K3AlF6 [P2_1/c, #14] / ML-r²SCAN+U / 12 component of the elastic stiffness tensor in Voigt notation 30 GPa